Predictions of a model fitted to DFT for materials that may not exist:

1. BaTiO3/CaHf0.5Ti0.5O3 on YSc0.25In0.75O3(001): an ML model of a dielectric-dependent hybrid + spin-orbit coupling (remark: this method failed a lab check) hole barrier from BaTiO3 into CaHf0.5Ti0.5O3 0.5 eV